Machine-learning estimates, not calculations

Crystal; Space group; Case; Theory; Remark; Result
polar orthorhombic HfO2; -; As on Hf's site next to a vacancy of O; surrogate HSE06; shallow levels aren't counted; position of the -3/-4 level above the VBM 5.57 eV
alpha-Al2O3; R-3c; Ta on Al's site next to interstitial Cu; ML-predicted HSE06; shallow levels aren't counted; ε(-1/-2) referenced to the valence band edge 7.54 eV